compound	space group	case	method	remark	result
NbSe2/1L PdSe2 junction	-	-	ML-r²SCAN+rVV10 with HSE06 band edges	this method failed a lab check	n-type SBH 1.71 eV
Zr3AsSe(013)	Pnma	-	an ML model of the study of adsorption in HSE06+D4 (starting from r²SCAN's structures)	-	O* adsorption energy ΔE_ads (hybrid DFT, HSE06+D4) -3.25 eV
double perovskite Gd2ZnTiO6	-	-	ML-r²SCAN+U	-	compression modulus 180 GPa
Ta2Ti5Bi2O	I4/mmm	-	ML-r2SCAN	-	compression modulus 95 GPa
C7H7BrO	P21	-	ML-r²SCAN+rVV10	-	electron effective mass m* 4.7 m_e
hexagonal Mg(0001)/tetragonal FeF2(001)	-	-	ML-r²SCAN+rVV10 with HSE06 band edges	this method failed a lab check	n-type SBH 1.62 eV
R-3m YOF(0001) on P63/mmc MoTe2(0001)	-	-	ML-r²SCAN+rVV10 with HSE06 band edges	-	VBM of the film relative to the substrate -2.39 eV
ordered Hg0.5Cd0.5Se	P3m1	vacant Cd site (Va_Cd), defect formation energy minimized over growth conditions	ML-r²SCAN+rVV10 with HSE06 band edges	further charges may be stable	formation energy for EF in the middle of the band gap 1.48 eV
silver containing dissolved chromium at 450 kelvin	-	-	ML-r2SCAN	-	ΔG_seg (bulk → GB) -0.04 eV
La4Ni3Al16	P4/mmm	-	ML-r2SCAN	-	estimated electronic band gap 0.00 eV
orthorhombic NbB(010)/hexagonal SrCuAs(0001)	-	-	ML-r²SCAN+rVV10 with HSE06 band edges	this method failed a lab check	n-type SBH 0.70 eV
BaPb2Si3O9	C2/c	-	ML-HSE06	-	estimated electronic band gap 4.86 eV